{"formula": "Co4IrPd4", "sg": "P63/mmc", "xc": "ML-r2SCAN, from the Fermi surface", "⟨ħω_p⟩ [eV]": 4.99}
{"formula": "RhGeTe", "sg": "Pbca", "case": "Rh vacancy", "xc": "ML-r2SCAN with HSE06 band edges", "remark": "further charges may be stable", "(+/0) CTL above the VBM [eV]": 0.36}
{"formula": "GeAs2", "sg": "Pbam", "case": "interstitial H", "xc": "an ML model of the study of a defect (r2SCAN+rVV10, against HSE06's band edges)", "remark": "further charges may be stable", "defect formation energy (DFE) with EF at the center of the band gap, under defect-favoring growth conditions [eV]": 1.53}
{"formula": "Ba2Sc2Te5", "sg": "Cmc21", "xc": "ML-r2SCAN", "me* [mₑ]": 0.76}
{"formula": "Be4Al2Ga9Co3Ag6", "sg": "P2/m", "xc": "ML-r2SCAN", "formation energy per atom [eV/atom]": -0.08}
{"formula": "Sr3Mg2ZnAs3F3", "sg": "P21/c", "case": "vanadium replacing Mg", "xc": "ML-DD-RSH-CAM", "remark": "further charges may be stable", "(+/0) CTL above the VBM [eV]": 0.74}
{"formula": "Rb2SnO3 (rubidium stannate)", "sg": "Cmcm", "xc": "ML-r2SCAN", "mean κ_lat at 300 K with no phonon–isotope scattering (r2SCAN phonon BTE) [W/mK]": 1.57}
{"formula": "CaFeNdO4", "sg": "Pnma", "xc": "ML-r2SCAN+U and HSE06", "εs": 20.2}
{"formula": "PtCoO2 on Ge (111)", "xc": "ML-r2SCAN with HSE06 band edges", "remark": "this method failed a lab check", "n-SBH [eV]": 0.36}
{"formula": "film of CuZn (110) on CaZrO3 (001)", "xc": "ML-r2SCAN+rVV10 with HSE06 band edges", "n-SBH [eV]": 1.93}
{"formula": "Ba2Sr3Ti3CuF18", "sg": "P1", "xc": "ML-HSE06", "ε_inf": 2.48}
{"formula": "FeSi2O6", "sg": "C2/c", "case": "(111)-oriented surface", "xc": "ML-r2SCAN", "surface energy per unit area [J m-2]": 0.93}
{"formula": "C9H3BrOS2", "sg": "P-1", "xc": "ML-r2SCAN+rVV10", "hole mass [mₑ]": 3.9}
{"formula": "Cu (copper)", "sg": "Fm-3m", "case": "dilute Cr solute", "xc": "ML-r2SCAN", "solution energy E_sol (elemental solute reference) [eV]": 0.62}
{"formula": "Tl2Hg3S4", "sg": "Ibam", "xc": "ML-r2SCAN+rVV10", "remark": "without LO-TO splitting", "highest-frequency Γ mode without LO–TO splitting [cm-1]": 338}
{"formula": "RhAsTe", "sg": "P213", "case": "(100)-oriented surface", "xc": "ML-r2SCAN", "VBM depth below vacuum [eV]": 5.00}
{"formula": "amorphous H-Si-B-N (22 at.% Si, 10 at.% B and 9 at.% N, balance H, density 1.886 g/cm³)", "xc": "ML-r2SCAN+rVV10", "remark": "a learned potential made the glass", "formation energy per atom [eV/atom]": -0.13}
{"formula": "amorphous Lu0.65Ge0.26W0.09O1.765", "xc": "ML-r2SCAN", "remark": "a learned potential made the glass", "static relative permittivity εr": 13.3}
{"formula": "Zr2Zn2Al", "sg": "P4/mbm", "xc": "ML-r2SCAN", "G [GPa]": 70}
{"formula": "Ga2Ge2O7", "sg": "P21/c", "case": "(001)-oriented surface, from the bulk band edges", "xc": "ML-r2SCAN", "VBM depth below vacuum [eV]": 9.24}
{"formula": "Fe2Pd9Ni", "sg": "P4/mmm", "xc": "ML-r2SCAN", "plasma frequency [eV]": 5.14}
{"formula": "BaAg2Se2", "sg": "Pnma", "xc": "ML-r2SCAN+rVV10", "me* [mₑ]": 0.198}
{"formula": "crystalline TiYC2 on amorphous Al2O3 with 4.5 O/nm² between them", "xc": "ML-r2SCAN", "remark": "a learned potential made the glass; this method failed a lab check", "gate electrode EWF [eV]": 3.56}
{"formula": "RbKFrTlF6", "sg": "P21", "xc": "ML-HSE06", "estimated electronic band gap [eV]": 5.51}